{"formula": "yttrium orthosilicate (001) (X2 oxyorthosilicate type) covered by barium(110)", "xc": "ML-r2SCAN+rVV10", "remark": "this method failed a lab check", "interface separation energy [J/m^2]": 1.00}
{"formula": "Mg-terminated magnesium diboride (0001) (aluminium diboride type) covered by ruthenium(0001)", "xc": "ML-r2SCAN+rVV10", "remark": "this method failed a lab check", "interface separation energy [J/m^2]": 3.73}
{"formula": "CrPd2Ag", "sg": "P4/mmm", "xc": "ML-r²SCAN", "plasma frequency ω_p [eV]": 4.47}
{"formula": "amorphous Al0.5Si0.5O0.39N0.91 on GaN", "xc": "ML-r2SCAN with hybrid band edges", "remark": "a learned potential made the glass; this method failed a lab check", "electron tunneling barrier [eV]": 2.14}
{"formula": "orthorhombic Bi2Y6SbS3", "sg": "#63", "xc": "ML-r2SCAN+rVV10", "B_0 [GPa]": 77}
{"formula": "largely disordered LaW on top of amorphous alumina", "xc": "ML-r²SCAN", "remark": "a learned potential made the glass; this method failed a lab check", "effective workfunction Φ_eff [eV]": 3.20}
{"formula": "MgAl2SiN4", "sg": "I-42m", "case": "Mg on Al's site, in the growth that favours it most", "xc": "ML-r2SCAN with HSE06 band edges", "remark": "further charges may be stable", "defect formation enthalpy with the Fermi energy at midgap [eV]": 0.98}
{"formula": "V3Pt/InAlAs2(001)", "xc": "ML-r²SCAN", "interfacial energy [J/m^2]": 0.99}
{"formula": "triclinic gold indium hafnium oxide (AuInHfO5)", "sg": "#1", "xc": "ML-r2SCAN+rVV10", "static dielectric constant": 14.8}
{"formula": "orthorhombic Ag8NiIn7Sc9Y7", "sg": "#59", "xc": "ML-r²SCAN", "B_0 [GPa]": 74}
{"formula": "Al0.625Ga0.375N/In0.1875Al0.6875Ga0.125N on AlN(0001)", "xc": "ML-HSE06 + SOC", "remark": "this method failed a lab check", "E_c(In0.1875Al0.6875Ga0.125N) - E_c(Al0.625Ga0.375N) [eV]": -0.67}
{"formula": "melt-quenched amorphous Hf-Al-Sr-O-N (cation ratio Hf:Al:Sr = 54:23:23, N/(N+O) = 0.25)", "xc": "ML-r2SCAN+rVV10", "remark": "a learned potential made the glass", "mass per unit volume [g/cm3]": 7.05}